Estimates for ideal, clean interfaces

With surrogate r2SCAN+rVV10, we obtain for TiSi₂ (111) [Fddd]/NbP (001) a work of separation of 3.68 J m-2.
With surrogate r2SCAN+rVV10, we obtain for Sr₃As₄ (010)/GaP (100) a work of separation of 0.98 J m-2.